Machine-learning estimates, not calculations

Within surrogate HSE06, a nearest-neighbor pair of Sn replacing a Hf atom and substitutional Se on the O sublattice in monoclinic HfO2 (P21/c) (remark: shallow levels aren't counted) is found to have an energy of the +2/0 transition below the conduction band bottom of 3.98 eV.
Within estimated HSE06, the nearest-neighbour configuration of C occupying one O site and the F_O substitutional defect in wurtzite ZnO (P63mc) (remark: shallow levels aren't counted) is found to have a +5/+3 level, VBM-referenced of 0.01 eV.
Li migration by the vacancy mechanism in SiC (F-43m) (3C, on C's site, paired with a vacancy of C, charge +1) was studied in ML-predicted HSE06, where its migration enthalpy equals 4.73 eV.
The As_O-V_O pair in charge state -1 in TiO2 (anatase) was studied in estimated r2SCAN, where its migration barrier equals 2.86 eV.
Within estimated HSE06, a beryllium atom occupying a zinc site paired with a hydrogen interstitial in InGaZnO4 (P2/m) (an ordered alloy) is found to have a binding energy when E_F lies at the conduction band's bottom of 0.36 eV.
Within ML-estimated HSE06, interstitial Cu atoms, q = +1 in Sc2O3 (bixbyite) is found to have a migration barrier of 0.89 eV.
Within surrogate HSE06, germanium substituting for hafnium beside carbon substituting for oxygen in Hf0.5Zr0.5O2 in hafnia's polar orthorhombic form, with Hf and Zr in alternate (001) planes (remark: shallow levels aren't counted) is found to have a +6/+4 level below the conduction band minimum of 3.55 eV.
Within ML-estimated HSE06, the first-neighbour pair formed by substitutional O on the N site and K occupying one Ga site in wurtzite GaN (remark: shallow levels aren't counted) is found to have a ε(+1/0) referenced to the valence band edge of 0.64 eV.
Within ML-r2SCAN, the +1 state of the Au interstitial in ZrO2 (monoclinic) is found to have a kinetic barrier to long-range diffusion of 2.48 eV.
Cd_int carrying total charge 0 in BN (F-43m) (zinc-blende) was studied in ML-estimated r2SCAN, where its activation energy for migration equals 1.08 eV.
The 1NN complex of an empty O lattice site with Fe substituting for Si in α-quartz SiO2 was studied in surrogate HSE06, where its fixed-charge binding energy (q = 0) equals 2.42 eV.
Within surrogate HSE06, the Be_In-S_P complex in zinc-blende InP is found to have a charge-neutral pair binding energy of 1.78 eV.
Within ML-estimated HSE06, the first-neighbour pair formed by interstitial Na and the V_N defect in wurtzite AlN is found to have a charge-conserving binding energy for v_N(-2) + Na_i(+1) + e⁻ → v_N–Na_i(-2) of 2.83 eV.
Se on O's site next to interstitial O in bixbyite In2O3 (Ia-3) was studied in surrogate HSE06 (remark: shallow levels aren't counted), where its (+5/+2) level measured from the valence band maximum equals 0.74 eV.
Within ML-predicted HSE06, an extra, interstitial H atom paired with an extra, interstitial N atom in rock-salt MgO (remark: shallow levels aren't counted) is found to have a +3/+2 charge-state transition energy above the VBM of 0.46 eV.
Within ML-predicted HSE06, diffusing F interstitials, q = +1 in orthorhombic Si2N2O is found to have a migration barrier of 1.89 eV.
Within surrogate HSE06, the nearest-neighbour configuration of the F_i defect and an interstitial C atom in zinc-blende GaP (F-43m) is found to have a stabilization energy of the pair in C_i(-1) + F_i(-1) → C_i–F_i(-2) of 0.24 eV.
Within ML-HSE06, a vacancy of S next to interstitial Li in 2H-MoS2 (P63/mmc) is found to have a pair binding energy (v_S(-1) + Li_i(+1) → v_S–Li_i(0)) of 0.75 eV.
Within ML-estimated HSE06, a complex of F substituting for O and a Mo_Si substitution in hafnon (HfSiO4) is found to have a binding energy (positive if they attract) (F_O(+1) + Mo_Si(0) → F_O–Mo_Si(+1)) of 0.5 eV.
The As_Si-Co_i pair in diamond cubic Si was studied in ML-HSE06 (remark: shallow levels aren't counted), where its location of ε(+1/0) above the valence band edge equals 0.85 eV.
The C_Ga-Ga_i complex in cubic GaAs was studied in estimated HSE06, where its neutral-state association energy equals 2.48 eV.
P on O's site next to interstitial Mn in rutile SnO2 was studied in ML-predicted HSE06, where its association energy for P_O(+1) + Mn_i(+2) → P_O–Mn_i(+3) equals 0.75 eV.
The nearest-neighbour configuration of C on the O sublattice and Mo on the Ga sublattice in beta-Ga2O3 (C2/m) was studied in estimated HSE06, where its reaction energy gain for C_O(+4) + Mo_Ga(+3) → C_O–Mo_Ga(+7) equals -2.88 eV.
Within ML-predicted HSE06, the N_O-Fe_i pair in alpha-Al2O3 (R-3c) (remark: shallow levels aren't counted) is found to have a location of ε(+3/+2) above the valence band edge of 0.85 eV.
An Ag atom occupying a La site next to a Ta atom occupying a La site in hexagonal La2O3 (P-3m1) was studied in estimated HSE06, where its binding energy (positive if they attract) (Fermi level at mid-gap) equals 0.85 eV.
Within ML-estimated HSE06, a complex of Cl in place of one O atom and an In atom occupying an Y site in bixbyite Y2O3 is found to have an energy released by the reaction Cl_O(0) + In_Y(-2) → Cl_O–In_Y(-2) of 0.98 eV.
Within ML-predicted HSE06, a S_O substitution paired with S at an O site in quartz-type GeO2 is found to have an energy lowering upon pairing, S_O(0) + S_O(0) → S_O–S_O(0) of 0.17 eV.
Within surrogate HSE06, the Cd_Zn-Sn_Zn complex in zinc-blende ZnS (remark: shallow levels aren't counted) is found to have a transition level below conduction band (+2/0) of 1.44 eV.
Within ML-predicted HSE06, the 1NN complex of C substituting for N with substitutional C on the N site in β-Si3N4 is found to have a binding energy for C_N(0) + C_N(+1) → C_N–C_N(+1) of 0.71 eV.